Surrogate-model predictions (not first-principles results):

compound  method  remark  modulus of elasticity [GPa]
amorphous La19Zr12.4Ti5.1O63.5  ML-r2SCAN+rVV10  a learned potential made the glass  99
amorphous Sr oxynitride with 65% N  ML-r2SCAN+rVV10  a learned potential made the glass  36.2
amorphous Si15.9Sn8.8P5.2Ge2.6O67.5  ML-r2SCAN+rVV10  a learned potential made the glass  65
amorphous Si54Ti28B18 oxynitride with 50% N  ML-r2SCAN+rVV10  a learned potential made the glass  131
amorphous Si19.9Ba5.8P5.5Ge3.1O65.6  ML-r2SCAN+rVV10  a learned potential made the glass  51.0
MoFeBi glass (atomic ratio Mo:Fe:Bi = 75:13:12)  ML-r2SCAN meta-GGA  a learned potential made the glass; the modulus is about 15% above a fully relaxed glass's  123
amorphous ZrNiTaN (atomic ratio Zr:Ni:Ta:N = 58:17:8:17)  ML-r2SCAN meta-GGA  a learned potential made the glass; the modulus is about 15% above a fully relaxed glass's  111
amorphous ZrBH (atomic ratio Zr:B:H = 51:32:17, 1.929 g/cc)  ML-r2SCAN+rVV10  a learned potential made the glass  120
amorphous Y21.6Si10.6Ca7.1O60.7  ML-r2SCAN+rVV10  a learned potential made the glass  96
amorphous Te25Ge35Ga10S30  ML-r2SCAN+rVV10  a learned potential made the glass  31.7
amorphous Si61P26Y13 oxide  ML-r2SCAN+rVV10  a learned potential made the glass  62
amorphous Si21.2P6.5Zr2.6La2.3O67.4  ML-r2SCAN+rVV10  a learned potential made the glass  61
amorphous Sc80La20 oxynitride with 10% N  ML-r2SCAN+rVV10  a learned potential made the glass  122
amorphous Al18Si9Ca7.1W3.4O62.4  ML-r2SCAN+rVV10  a learned potential made the glass  84
amorphous GeSbSe (atomic ratio Ge:Sb:Se = 8:21:71)  ML-r2SCAN+rVV10  a learned potential made the glass  17.0
amorphous In20Ga20O60  ML-r2SCAN+rVV10  a learned potential made the glass  113